Calculated results with some random noise added

## ZrO2, interstitial In atoms in charge state +1, monoclinic
approximate HSE06 results
energy barrier for diffusion (excluding formation) (within the (1 0 0) plane): 2.08 eV

## LiTaO3 (space group R3c), interstitial Mn diffusion, rhombohedral, charge +2, unpaired electrons: 5
approximate r2SCAN results
migration enthalpy (in all three dimensions): 2.5 eV

## wurtzite BeO, N_i, q = -3
approximate r2SCAN results
energy barrier for diffusion (excluding formation) (in all three dimensions): 3.07 eV

## SiGe, ordered as zinc blende (the real alloy is random), 0 state of interstitial Fe atoms, unpaired electrons: 2
approximate r2SCAN results
remark: The search reached its limit of time before it had tried every likely hop, so a lower path is likelier than usual
energy barrier for diffusion (excluding formation) (in all three dimensions): 0.66 eV

## Ga2O3, Cl_O-V_O pair in the +1 charge state, β-phase
approximate HSE06 results
migration barrier (along [0 1 0]): 4.27 eV

## Si2N2O (space group Cmc21), Ru on interstitial sites with charge +1, orthorhombic, unpaired electrons: 3
approximate r2SCAN results
diffusion barrier (along [0 0 1]): 1.23 eV

## rutile GeO2, Mg on interstitial sites [+2]
approximate r2SCAN results
energy barrier for diffusion (excluding formation) (along [0 0 1]): 0.31 eV

## litharge-type SnO, As_int carrying total charge -1
approximate HSE06 results
rate-limiting migration barrier (within the (0 0 1) plane): 0.47 eV